Estimates from a network trained on simulations (not simulated directly):

ML-r2SCAN predicts that trigonal Cu$_{5}$Ni$_{4}$Si$_{2}$ (P-3m1) has an electron-phonon resistivity at 300 K of 7 uOhm cm.